Machine-learning estimates, not calculations

Crystal, Symmetry, System, Method, Remark, Result
zinc-blende AlAs, -, Cl at an As site next to substitutional Sr on the Al sublattice, estimated HSE06, -, complex binding energy with E_F at the valence band's top 0.85 eV
SiO2, -, "interstitial H atoms [-1], α-quartz", ML-estimated r2SCAN, -, diffusion barrier 0.85 eV
monoclinic HfO2, -, barium substituting for hafnium paired with a Ni_i interstitial, surrogate HSE06, -, binding energy evaluated at the conduction band's bottom 0 eV
rhombohedral LaAlO3, R-3c, B on Al's site next to a vacancy of La, estimated HSE06, -, pair binding energy (B_Al(+1) + v_La(-1) → B_Al–v_La(0)) 1.1 eV
diamond-cubic Ge, Fd-3m, Br on Ge's site next to interstitial Cr, ML-HSE06, -, binding energy when E_F lies at mid-gap 0.96 eV
α-Al2O3, -, vacant O site beside As at an O site, ML-estimated HSE06, shallow levels aren't counted, transition level above valence band (0/-1) 4.85 eV
wurtzite GaN, -, interstitial H with charge -1, surrogate r2SCAN, -, migration barrier 1.57 eV
diamond, -, +2 state of Zr interstitial, ML-r2SCAN, -, activation energy for migration 2.81 eV
zinc-blende GaP, F-43m, "complex of O replacing a P atom and an extra, interstitial Mn atom", surrogate HSE06, -, Fermi-level-dependent binding energy at mid-gap 0.91 eV
HfSiO4, I41/amd, S on O's site next to a vacancy of O, ML-predicted HSE06, shallow levels aren't counted, 0/-2 thermodynamic level below the CBM 1.11 eV
ZrO2, P42/nmc, "Cl migration by the vacancy mechanism, tetragonal, on O's site, paired with a vacancy of O, charge +3", estimated r2SCAN, -, migration energy 1.26 eV
SiGe, F-43m, "Cu interstitial in the -1 charge state, ordered zinc-blende", ML-estimated r2SCAN, -, activation energy for migration 0.81 eV
BeO, P63mc, "+2 state of Pd(i), wurtzite", ML-estimated r2SCAN, -, migration energy 1.55 eV
silicon, -, Au on Si's site next to Sn on Si's site, ML-estimated HSE06, -, charge-conserving binding energy for Au_Si(+1) + Sn_Si(0) → Au_Si–Sn_Si(+1) 0.29 eV
β-Ga2O3, -, Sn_Ga substitutional defect as a nearest neighbour of an interstitial Li atom, ML-HSE06, -, energy released by the reaction Sn_Ga(+1) + Li_i(+1) → Sn_Ga–Li_i(+2) -0.39 eV
HfZrO4, Pc, "fluorine replacing an oxygen atom paired with an extra, interstitial iron atom, an ordered alloy", ML-estimated HSE06, shallow levels aren't counted, charge transition level (+4/+3) below the conduction band minimum 3.92 eV
zinc-blende GaAs, -, nearest-neighbour pair of substitutional Al on the Ga site and the N_As substitutional defect, ML-estimated HSE06, -, pair binding energy (Al_Ga(0) + N_As(0) → Al_Ga–N_As(0)) 0.27 eV
cubic Sc2O3, Ia-3, 1NN complex of one N atom in place of a host O atom with Sn on the Sc sublattice, estimated HSE06, -, association energy for N_O(-1) + Sn_Sc(-1) → N_O–Sn_Sc(-2) -0.09 eV
β-Si3N4, -, Be_Si-Ca_Si complex, ML-predicted HSE06, shallow levels aren't counted, transition level for -3/-4 relative to the VBM 3.48 eV
Cu2O, Pn-3m, "interstitial sulfur diffusion, cuprite, charge 0", ML-estimated r2SCAN, -, migration barrier 0.52 eV
rutile GeO2, P42/mnm, 1NN complex of Li on the Ge sublattice with Ga on the Ge sublattice, ML-estimated HSE06, -, binding energy with pair and constituents neutral 1.06 eV
"zircon, ZrSiO4", -, 1NN complex of Y on the Zr sublattice with B occupying one Zr site, ML-HSE06, -, binding energy in the neutral charge state 1.25 eV
wurtzite AlN, P63mc, C-on-Al substitution paired with substitutional Fe on the Al site at nearest-neighbour distance, estimated HSE06, shallow levels aren't counted, 0/-1 ionization level above the VBM 4.35 eV
tungstenite (WS2), P63/mmc, "Ag in place of one W atom paired with an extra, interstitial Ni atom", ML-HSE06, -, neutral-state association energy 1.23 eV
TiO2, I41/amd, "+2 state of Fe_int, anatase", ML-r2SCAN, -, migration energy 0.82 eV
SiC, P63mc, "Sn migration by the vacancy mechanism, 4H, on C's site, paired with a vacancy of C, charge -1", ML-estimated r2SCAN, -, hopping barrier for long-range diffusion 4.17 eV
bixbyite In2O3, -, Mn_In + V_In complex in charge state -1, ML-r2SCAN, -, rate-limiting migration barrier 2.57 eV
bulk hexagonal BN, -, F on the N site beside Cd at a B site, ML-HSE06, -, Fermi-level-dependent binding energy at the valence band's top 2.44 eV
rock-salt MgO, -, complex of Re substituting for Mg and Sc in place of one Mg atom, ML-estimated HSE06, shallow levels aren't counted, 0/-1 level relative to the VBM 6.32 eV
InP, F-43m, "chlorine migration by the vacancy mechanism, zinc-blende, on P's site, paired with a vacancy of P, charge +3", ML-estimated r2SCAN, -, activation energy for migration 2.23 eV
fluorite CaF2, -, Na_Ca-Co_i complex, estimated HSE06, -, binding energy of the pair in charge state +2 1.98 eV